Estimated by a model fitted to DFT

When P63/mmc Nb2AlC(0001) on I41/amd Sn(101) is calculated with ML-r2SCAN+rVV10, the ideal work of separation is 3.38 J/m^2.